{"compound": "Mg₂CdSeS₂", "space_group": "Cmc2₁", "system": "S monovacancy", "method": "ML-DD-RSH-CAM", "remark": "further charges may be stable", "(0/-) CTL above the VBM [eV]": 4.17}
{"compound": "BaCuScTe₂Se", "space_group": "Cmcm", "system": "O replacing Te", "method": "ML-r²SCAN+rVV10 with HSE06 band edges", "remark": "further charges may be stable", "(0/-) CTL above the VBM [eV]": 1.30}
{"compound": "CaZn4Se4S", "space_group": "P-4m2", "system": "Li on Ca's site", "method": "ML-hybrid DFT (HSE06)", "remark": "further charges may be stable", "(0/-) CTL above the VBM [eV]": 0.31}
{"compound": "CaYInTe₃ (calcium yttrium indium telluride)", "space_group": "P3m1", "system": "Y on the Te site", "method": "ML-DD-RSH-CAM", "remark": "further charges may be stable", "(0/-) CTL above the VBM [eV]": 0.48}
{"compound": "Na₂LiRhO₄ (sodium lithium rhodium oxide)", "space_group": "P2/m", "system": "N replacing O", "method": "ML-r²SCAN with HSE06 band edges", "remark": "further charges may be stable", "(0/-) CTL above the VBM [eV]": 1.79}
{"compound": "Ag₂BeSnSe₄ (silver beryllium tin selenide)", "space_group": "I4̄", "system": "F replacing Se", "method": "ML-hybrid DFT (HSE06)", "remark": "further charges may be stable", "(0/-) CTL above the VBM [eV]": 0.72}
{"compound": "Sr₂CdAsP", "space_group": "Cmc2₁", "system": "Fe replacing Cd", "method": "ML-hybrid DFT (HSE06)", "remark": "further charges may be stable", "(0/-) CTL above the VBM [eV]": 1.25}
{"compound": "InPS4", "space_group": "P-42c", "system": "F on S's site", "method": "ML-hybrid DFT (HSE06)", "remark": "further charges may be stable", "(0/-) CTL above the VBM [eV]": 1.90}
{"compound": "BaSm₂PtO₅ (barium samarium platinum oxide)", "space_group": "P4/mbm", "system": "F replacing O", "method": "ML-r²SCAN with HSE06 band edges", "remark": "further charges may be stable; 4f levels left out", "(0/-) CTL above the VBM [eV]": 3.09}
{"compound": "MgBeSn₂As₄ (magnesium beryllium tin arsenide)", "space_group": "I4̄", "system": "N replacing As", "method": "ML-hybrid DFT (HSE06)", "remark": "further charges may be stable", "(0/-) CTL above the VBM [eV]": 1.22}
{"compound": "BaHgSe2", "space_group": "Pmc21", "system": "Na on Ba's site", "method": "ML-r²SCAN+rVV10 with HSE06 band edges", "remark": "further charges may be stable", "(0/-) CTL above the VBM [eV]": 0.19}
{"compound": "BiScTe₃ (bismuth scandium telluride)", "space_group": "R3m", "system": "Mg replacing Sc", "method": "ML-hybrid DFT (HSE06)", "remark": "further charges may be stable", "(0/-) CTL above the VBM [eV]": 0.01}